a-(HfO2)0.448(PbO)0.402(Nb2O5)0.121(Al2O3)0.029 by ML-r2SCAN+rVV10 (remark: a learned potential made the glass) -> density 7.66 g/cm³
a-(Al2O3)0.331(K2O)0.173(CaO)0.271(SiO2)0.226 by ML-r2SCAN+rVV10 (remark: a learned potential made the glass) -> density 2.61 g/cm³
amorphous Sn76Ge19Zr5 oxide by ML-r2SCAN+rVV10 (remark: a learned potential made the glass) -> density 6.11 g/cm³
a-Ni54Si24N22 by ML-r2SCAN meta-GGA (remark: a learned potential made the glass) -> density 6.41 g/cm³
a-Ge41Sb38Te21 by ML-r2SCAN+rVV10 (remark: a learned potential made the glass) -> density 5.76 g/cm³
Cu54W33B13 metallic glass by ML-r2SCAN meta-GGA (remark: a learned potential made the glass) -> density 12.78 g/cm³
a-Si0.75Mg0.25O1.065N0.457 by ML-r2SCAN+rVV10 (remark: a learned potential made the glass) -> density 2.73 g/cm³
a-Hf0.7Sc0.3O1.586N0.176 by ML-r2SCAN+rVV10 (remark: a learned potential made the glass) -> density 8.13 g/cm³
a-(TiO2)0.69(P2O5)0.149(SiO2)0.161 by ML-r2SCAN+rVV10 (remark: a learned potential made the glass) -> density 3.14 g/cm³
amorphous Ni61Sc29Ti10 oxide by ML-r2SCAN+rVV10 (remark: a learned potential made the glass) -> density 4.81 g/cm³
amorphous Sn57Zn18In14As11 oxide by ML-r2SCAN+rVV10 (remark: a learned potential made the glass) -> density 6.28 g/cm³
44Al2O3-44La2O3-12Ga2O3 glass (mol%) by ML-r2SCAN+rVV10 (remark: a learned potential made the glass) -> density 4.95 g/cm³
a-Ga75S25 (at.%) by ML-r2SCAN+rVV10 (remark: a learned potential made the glass) -> density 4.82 g/cm³
amorphous Ge32As41Se27 by ML-r2SCAN+rVV10 (remark: a learned potential made the glass) -> density 4.78 g/cm³
a-Sb5Se7S88 by ML-r2SCAN+rVV10 (remark: a learned potential made the glass) -> density 2.38 g/cm³
a-Ag26Cd9S65 by ML-r2SCAN+rVV10 (remark: a learned potential made the glass) -> density 4.65 g/cm³
a-Si26Te55Se19 by ML-r2SCAN+rVV10 (remark: a learned potential made the glass) -> density 4.35 g/cm³
amorphous In oxynitride with 17% N by ML-r2SCAN+rVV10 (remark: a learned potential made the glass) -> density 6.88 g/cm³
a-Sn$_{16.9}$In$_{11.5}$Al$_{4.3}$Hf$_{3.2}$O$_{64}$ by ML-r2SCAN+rVV10 (remark: a learned potential made the glass) -> density 6.67 g/cm³
Fe64Mo13Co13B10 metallic glass by ML-r2SCAN meta-GGA (remark: a learned potential made the glass) -> density 8.10 g/cm³
a-(Bi2O3)0.492(BaO)0.438(Nb2O5)0.07 by ML-r2SCAN+rVV10 (remark: a learned potential made the glass) -> density 6.97 g/cm³
Cu71Au24P5 metallic glass by ML-r2SCAN meta-GGA (remark: a learned potential made the glass) -> density 11.55 g/cm³
amorphous As20Mg14Si6Te60 by ML-r2SCAN+rVV10 (remark: a learned potential made the glass) -> density 4.98 g/cm³
a-(Ta2O5)0.471(SiO2)0.529 by ML-r2SCAN+rVV10 (remark: a learned potential made the glass) -> density 5.62 g/cm³